Ca2Sm2Cu2Zr2O11 (P4/mmm); ML-HSE (remark: 4f levels left out); predicted energy band gap 2.61 eV
cadmium oxyorthosilicate (Cd3SiO5) (P4/nmm, no. 129), N replacing O (NO); ML-HSE (remark: further charges may be stable); (0/1-) CTL above the VBM 1.42 eV
TiAs2S5 (P21), (001) surface; ML-r²SCAN; ionisation energy 5.89 eV
BiGeSe4 (C2/c, no. 15); ML-r2SCAN and r2SCAN+rVV10; static dielectric constant 18.6
FrCdZnH5 (C2/c); ML-r2SCAN+rVV10; hole effective mass mp* 1.04 m0
Cd2ZnBa3Se3O3 (P6_3mc, no. 186); ML-r²SCAN; ε∞ (r2SCAN) 5.15
amorphous Si50Al50 oxide; ML-HSE (remark: a learned potential made the glass); predicted band gap including tail states 5.71 eV
MnBe2 (P63/mmc); ML-r²SCAN; predicted energy band gap 0.00 eV
amorphous Sn61W20Al19 oxide; ML-r2SCAN with HSE06's shift (remark: a learned potential made the glass; this method failed a lab check); predicted Eg (Tauc) 3.53 eV
VAgTl2Br6 (P-1, no. 2); ML-r2SCAN+U; predicted energy band gap 1.10 eV
non-crystalline SnO2-ZnO-Ga2O3 (molar ratio 76.9:20.5:2.6); ML-r²SCAN (remark: a learned potential made the glass); zero-frequency dielectric constant 14.5
Zn2AuMg5(112) surface (I4/mcm, no. 140); ML-r²SCAN; surface energy σ 0.84 J m-2
CdEr6H2 (P-3m1, no. 164); ML-r2SCAN+rVV10; shear modulus μ 31.2 GPa
La2NiGe3 (P6/mmm), (21-30) surface; ML-r²SCAN; workfunction 3.41 eV
P2TeS6 (R3, no. 146), F replacing S (FS); ML-HSE (remark: further charges may be stable); (1+/0) CTL above the VBM 1.07 eV
BaPa2Se5 (I4/mcm); ML-r2SCAN+rVV10; predicted energy band gap 0.00 eV
Sc3SiTe2 (C2/m, no. 12); ML-HSE; predicted energy band gap 0.00 eV
RuRbH2Cl8 (C2/m, no. 12); ML-r2SCAN+rVV10; hole effective mass mp* 2.87 m0
In0.0625Al0.0625Ga0.875Sb/Hg0.1875Cd0.5Mg0.3125Se heterostructure on a (110) InAs substrate; ML-HSE06 with spin–orbit coupling (remark: this method failed a lab check); barrier height for electrons going from In0.0625Al0.0625Ga0.875Sb to Hg0.1875Cd0.5Mg0.3125Se -0.66 eV
Cd2BeSe2S (Cmc21), Cd vacancy, in the growth that favours it most; ML-r2SCAN+rVV10 with HSE06 band edges (remark: further charges may be stable); defect formation energy with EF halfway between the VBM and CBM 1.23 eV
Pb3S3O (C2, no. 5); ML-r²SCAN; static dielectric constant 39.2
Zn(0001) bonded to diamond-structured C(001); ML-r2SCAN+rVV10 with HSE06 band edges; n-SBH 4.34 eV
ZnCuCa (Pmma, no. 51); ML-r²SCAN; shear modulus μ 22.1 GPa
CdSrTi2O6 (P63/mmc); ML-r2SCAN+U and HSE06; static dielectric constant 60.9
In0.75Al0.25As0.375Sb0.625/Al0.25In0.75Sb heterostructure on a (001) In0.25Ga0.75Sb substrate; ML-HSE06 with spin–orbit coupling (remark: this method failed a lab check); barrier height for electrons going from In0.75Al0.25As0.375Sb0.625 to In0.75Al0.25Sb 0.40 eV
BaV2SiO8 (C2/m); ML-r2SCAN, quasi-harmonic to first order; mean linear thermal expansion coefficient at 300 K from r2SCAN 9.0 ppm/K
HgAg2O4(110) surface (I4_1/a, no. 88); ML-r2SCAN+U+rVV10; surface energy σ 1.35 J m-2
cubic ZnS(110)/WS2(0001); ML-r2SCAN+rVV10 with HSE06 band edges; barrier height for holes going from ZnS to WS2 -1.32 eV
LaIn0.75Sc0.25O3/Ba0.5Ca0.5Hf0.75Ti0.25O3 heterostructure on a (001) KTa0.5Nb0.5O3 substrate; an ML model of a dielectric-dependent hybrid with spin–orbit coupling (remark: this method failed a lab check); barrier height for holes going from LaSc0.25In0.75O3 to Ba0.5Ca0.5Hf0.75Ti0.25O3 0.50 eV
In5Ge3(110) surface (P-4m2, no. 115); ML-r²SCAN; workfunction 4.17 eV
Ta2V4O13 (P1, no. 1); ML-HSE; predicted energy band gap 2.29 eV
La2Zr2O7(110)/GeS(001); ML-r2SCAN+rVV10 with HSE06 band edges; barrier height for holes going from La2Zr2O7 to GeS -2.73 eV